Estimates, from a fitted model

# ML-estimated total thermal conductivity [W/(cm K)]; ML-estimated volume modulus [GPa]; ML-estimated modulus of elasticity [GPa]; ML-estimated hardness [GPa]; ML-estimated Debye characteristic temperature [K]
lithium yttrium lutetium fluoride LiY0.36Lu0.64F4 | 0.0404 85 93 2.7 380
barium scandium telluride BaSc2Te4 | 0.0113 41.8 58 2.1 210
trigonal Ge0.6Si0.4O2 (P3_121) | 0.067 45.1 80 9 430
Ba(InTe2)2 | 0.0075 21.6 33.8 1.3 150
MnBiCl2O | 0.0094 43.9 50 1.5 200
C0.9B0.1 | 2.43 320 710 66 1600
monoclinic Ce2Se2O (P2_1/c) | 0.0163 69 87 3.9 240
Ca3SbAs0.25P0.75 | 0.0154 43.4 70 2.8 310
CaTiO1.8S1.2 | 0.0276 99 132 4.9 430
KSbSe | 0.0216 19.7 26.2 1.0 170
CdSn3S4 | 0.0075 38.0 46.4 1.0 210
zinc silver oxide ZnAgO | 0.0308 97 83 3.0 260
monoclinic LiAl0.2Fe0.8Si2O6 (C2/c) | 0.051 119 160 10 650
iron hydride FeH2 | 0.211 117 178 4.2 640
cobalt hafnium selenide CoHfSe3 | 0.0244 45.2 67 2.8 210
CaMg(GeO3)2 | 0.054 107 154 7.2 520